Predictions of a model fitted to DFT for materials that may not exist

MoGa₂N₄ [R3̄, #148] / ML-DFT (r2SCAN) / electronic contribution to the dielectric constant from r2SCAN: 6.30
Ag₂GeTeSe₂ [Cmc2₁, #36], Sb substituting for Ge / ML-hybrid DFT (HSE06) (remark: further charges may be stable) / acceptor level (0/-) above Ev: 0.58 eV
nickel disilicide (110)/single-layer α-In₂Se₃ (octahedral indium down) / ML-r2SCAN+rVV10 with HSE06 band edges (remark: this method failed a lab check) / Schottky barrier Φn: -0.37 eV
Ir₂Mg₂La [I4/mmm, #139] / ML-DFT (r2SCAN) / predicted bandgap energy: 0.00 eV
Nb₃Br₇I [P3m1, #156] / ML-r2SCAN+rVV10 / CBM effective mass: 5.5 m_0
zinc orthosilicate phase II, W substituting for Si / an ML model of the study of a defect (r2SCAN, against HSE06's band edges) (remark: further charges may be stable) / ΔEf of the defect at midgap under optimal growth conditions for its formation: 0.20 eV
(0001) GaGeH₃CO₃ surface [P3̄1c, #163], from the bulk band edges / ML-DFT (r2SCAN) / valence band maximum below the vacuum level: 6.19 eV
amorphous Ga50Ge3S47 / ML-r2SCAN+rVV10 (remark: a learned potential made the glass) / Young's modulus of elasticity: 62 GPa
LaNbCu [P4] / ML-DFT (r2SCAN) / shear modulus μ: 21.2 GPa
SrPbF4 [P4/mmm], F migration by the interstitial mechanism, charge: -1, path: the easiest / ML-r2SCAN on a learned potential's paths / activation barrier for hopping: 0.33 eV
C₉F₁₆O₄ [C2/c, #15] / ML-r2SCAN+rVV10 / CBM effective mass: 7.5 m_0
Ga₂Ca₂GeO₇ [P2₁, #4] / ML-DFT (r2SCAN) / effective mass of holes: 5.8 m_0
ZnBaTe₂O₇ [Ama2, #40], N substituting for O / ML-hybrid DFT (HSE06) (remark: further charges may be stable) / acceptor level (0/-) above Ev: 1.86 eV
Co₅₇P₃₁Ta₁₂ glass / ML-DFT (r2SCAN) (remark: a learned potential made the glass; the modulus is about 15% above a fully relaxed glass's) / Young's modulus of elasticity: 184 GPa
(110) Re₂Sc₅C₇ surface [Cmmm, #65] / ML-DFT (r2SCAN) / work function φ: 3.38 eV
(0001) Co₁₂In₂Ti₅Sb₅ surface [P3̄m1, #164] / ML-DFT (r2SCAN) / work function φ: 4.51 eV
VBiSe₄ [I4₁/amd, #141], bismuth–vanadium anti-site defect pair, charge: 0 / ML-DFT (r2SCAN) / E_f (close antisite pair): 2.03 eV
elemental ruthenium [P6₃/mmc, #194], dilute limit of Ge doping / ML-DFT (r2SCAN) / dissolution energy from the elemental solute: 0.22 eV
MoMg₂B₆ [C2/m, #12] / ML-DFT (r2SCAN) / predicted bandgap energy: 0.00 eV
Al₂Tl₄O₉ [P2₁/c, #14], evaluated at temperature T = 300 K / ML-DFT (r2SCAN) / isotopically pure lattice thermal conductivity: 1.77 W/m-K
palladium(001) deposited on rock salt-structured hafnium carbide (110) / ML-r2SCAN+rVV10 (remark: this method failed a lab check) / work of interfacial separation per unit area: 4.62 J m-2
NiLa₂Si₂ [Cmcm, #63] / ML-DFT (r2SCAN) / plasma frequency: 2.38 eV
tetragonal magnesium hydride (101) with a monoclinic Ag₂SiS₃(101̄) overlayer / ML-r2SCAN+rVV10 (remark: this method failed a lab check) / interface separation energy: 0.62 J m-2
BaO-ZrO₂-HfO₂ glass (molar ratio 45:37:18) / ML-r2SCAN with HSE06's shift (remark: a learned potential made the glass; this method failed a lab check) / predicted band gap energy by the Tauc method: 5.19 eV
Sb₅₈As₄₂ glass / ML-r2SCAN with HSE06's shift (remark: a learned potential made the glass; this method failed a lab check) / predicted band gap energy by the Tauc method: 0.34 eV
(112̄) RhGe₇Te₁₆ surface [C2, #5] / ML-DFT (PBEsol) / work function φ: 4.83 eV
amorphous Al48Si21Zr20In11 oxide / ML-DFT (r2SCAN) (remark: a learned potential made the glass) / zero-frequency dielectric constant: 10.5
Zn₂CoSi [P4₂/mnm, #136], zinc–silicon anti-site defect pair, charge: 0 / ML-DFT (r2SCAN) / E_f (close antisite pair): 0.63 eV
AlScN₂ [R3̄m, #166], interstitial Al diffusion, ion charge: 3, path: the easiest / ML-r2SCAN on a learned potential's paths / activation barrier for hopping: 1.28 eV
Sn₅O₉ [P2/m, #10] / ML-hybrid DFT (HSE06) / predicted bandgap energy: 1.13 eV
Nb₀.₈La₀.₂O₂.₃/gallium nitride / ML-r2SCAN with hybrid band edges (remark: a learned potential made the glass; this method failed a lab check) / electron tunneling barrier: 1.04 eV
TiAsO₄F [C2/c, #15] / ML-DFT (r2SCAN) / effective mass of holes: 4.2 m_0